Estimated by a model fitted to DFT

We ran surrogate r2SCAN+rVV10 on bcc Li(100) on tetragonal NiSi$_{3}$P$_{4}$(100) (remark: this method failed a lab check: work of separation) and found that its work of separation per unit area is 2.28 J m-2.
When orthorhombic La$_{3}$TaO$_{7}$(001) on tetragonal CuInS$_{2}$(110) is calculated with surrogate r2SCAN+rVV10, the work of separation per unit area is 1.13 J m-2.